Estimated by a model fitted to DFT

Fddd TiGe2(111) on R-3m NaRhO2(10-14) was studied in ML-estimated r2SCAN+rVV10 (remark: this method failed a lab check: work of separation), where its work of interfacial separation equals 1.61 J m⁻².
Within ML-estimated r2SCAN+rVV10, ZrTe2(0001)/NbSe2(0001) is found to have a work of interfacial separation of 0.32 J m⁻².
Within ML-estimated r2SCAN+rVV10, PbTe(100)/Bi12GeO20(100) is found to have a work of interfacial separation of 0.53 J m⁻².
Within ML-estimated r2SCAN+rVV10, Pnnm Pd2B(010) on P63/mmc Nd(0001) is found to have a work of interfacial separation of 3.14 J m⁻².
Within ML-estimated r2SCAN+rVV10, Dy(0001)/InSiTe3(0001) (remark: this method failed a lab check: work of separation) is found to have a work of interfacial separation of 1.94 J m⁻².
LiOH(001)/ZnO2H2(001) was studied in ML-estimated r2SCAN+rVV10, where its work of interfacial separation equals 0.73 J m⁻².
YGe(111)/PrMg(111) was studied in ML-estimated r2SCAN+rVV10, where its work of interfacial separation equals 1.74 J m⁻².
InI(010)/Cu2ZnGeSe4(101) was studied in ML-estimated r2SCAN+rVV10, where its work of interfacial separation equals 0.62 J m⁻².